* ScMnGaCo3Ge4 (space group #42): ML-r2SCAN largest sphere-integrated spin magnetic moment 3.24 Bohr magnetons
* Ti3FeAl3Sn2 (space group P-62m): ML-r2SCAN largest sphere-integrated spin magnetic moment 1.06 Bohr magnetons
* NiHfF6 (space group Fm-3m): ML-r2SCAN largest sphere-integrated spin magnetic moment 1.75 Bohr magnetons
* CaCoF5 (space group #14): ML-r2SCAN+U largest sphere-integrated spin magnetic moment 3.12 Bohr magnetons
* NbZnFeSiPd2 (space group #62): ML-r2SCAN largest sphere-integrated spin magnetic moment 2.54 Bohr magnetons
* UGeS (space group P4/nmm): ML-r2SCAN largest sphere-integrated spin magnetic moment 2.20 Bohr magnetons
* La6Mg10Fe3Co4Ir (space group #10): ML-r2SCAN largest sphere-integrated spin magnetic moment 2.51 Bohr magnetons
* Cu4AgAl3 (space group #51): ML-r2SCAN largest sphere-integrated spin magnetic moment 0.36 Bohr magnetons
* Mn3GeO6 (space group #7): ML-r2SCAN+U largest sphere-integrated spin magnetic moment 4.06 Bohr magnetons
* Ba2GdSbS6 (space group #12): ML-r2SCAN+U largest sphere-integrated spin magnetic moment 7.01 Bohr magnetons
* Y2TiOs4P3 (space group #115): ML-r2SCAN largest sphere-integrated spin magnetic moment 0.37 Bohr magnetons
* BaNiAs2O7 (space group #14): ML-r2SCAN+U largest sphere-integrated spin magnetic moment 1.71 Bohr magnetons
* Zr2Sc2V6GaSb9Mo4 (space group #8): ML-r2SCAN largest sphere-integrated spin magnetic moment 1.29 Bohr magnetons
* MnNb2O7 (space group #14): ML-r2SCAN+U largest sphere-integrated spin magnetic moment 2.52 Bohr magnetons
* MoCoB (space group #62): ML-r2SCAN largest sphere-integrated spin magnetic moment 0.42 Bohr magnetons
* Y3V6Ga2PPt5 (space group F-43m): ML-r2SCAN largest sphere-integrated spin magnetic moment 1.50 Bohr magnetons
* Cs2LiMoCl6 (space group Fm-3m): ML-r2SCAN+U+rVV10 largest sphere-integrated spin magnetic moment 2.14 Bohr magnetons
* VZn (space group P4/mmm): ML-r2SCAN largest sphere-integrated spin magnetic moment 1.61 Bohr magnetons
* CoGa2TeO8 (space group #65): ML-r2SCAN+U largest sphere-integrated spin magnetic moment 0.88 Bohr magnetons
* La2Mn2MoAs2 (space group #164): ML-r2SCAN largest sphere-integrated spin magnetic moment 3.53 Bohr magnetons
* Ba3CoTc2O9 (space group #12): ML-r2SCAN+U largest sphere-integrated spin magnetic moment 2.69 Bohr magnetons
* TaIrMg (space group #63): ML-r2SCAN largest sphere-integrated spin magnetic moment 0.30 Bohr magnetons
* CrMnRh4Al2 (space group #123): ML-r2SCAN largest sphere-integrated spin magnetic moment 3.87 Bohr magnetons
* ScMo (space group Pmma): ML-r2SCAN largest sphere-integrated spin magnetic moment 0.38 Bohr magnetons
* Ni2O4F (space group #9): ML-r2SCAN+U largest sphere-integrated spin magnetic moment 1.55 Bohr magnetons
* (IO2)RuF6 (space group #13): ML-r2SCAN+rVV10 largest sphere-integrated spin magnetic moment 1.41 Bohr magnetons
* La2MnGa3 (space group #52): ML-r2SCAN largest sphere-integrated spin magnetic moment 3.92 Bohr magnetons
* GdMnTaO5 (space group #2): ML-r2SCAN+U largest sphere-integrated spin magnetic moment 6.72 Bohr magnetons
* FePtGa2 (space group #123): ML-r2SCAN largest sphere-integrated spin magnetic moment 2.63 Bohr magnetons
* CePd2In7 (space group #139): ML-r2SCAN largest sphere-integrated spin magnetic moment 0.95 Bohr magnetons
* C14H14FeN10 (space group #14): ML-r2SCAN+rVV10 largest sphere-integrated spin magnetic moment 2.06 Bohr magnetons
* InCuTaO6 (space group #102): ML-r2SCAN+U largest sphere-integrated spin magnetic moment 0.74 Bohr magnetons